Formula; Space group; System; Functional; Remark; Result
La3CuSiSe7; P63, No. 173; substitutional magnesium on the copper site; ML-HSE06; further charges may be stable; donor level (+/0) above E_v 2.30 eV
Y2Cu4SbPt2; P4/mmm, No. 123; -; ML-r²SCAN; -; E_f -0.60 eV/atom
Ba4Sb2Te; I-42d, No. 122; neutral tellurium monovacancy, Te-rich limit; ML-r2SCAN+rVV10; -; defect formation energy 4.61 eV
Ca2As2O7; C2/m, No. 12; (113) slab, from the bulk band edges; ML-r²SCAN; -; ionization potential 7.40 eV
Mn2Fe4Sn9Se21S3; P1, No. 1; -; ML-HSE06; -; estimated band gap 0.24 eV
NiTi(PO4)2; C2/m, No. 12; -; ML-r2SCAN+U; -; estimated band gap 2.47 eV
Sb(BF4)F4; Cmcm; -; ML-r2SCAN+rVV10; without LO-TO splitting; ω_max(Γ) 1198 cm^-1
SrLaZn4BPt4; R-3m; -; ML-r²SCAN; -; room-temperature resistivity 31.9 μΩ·cm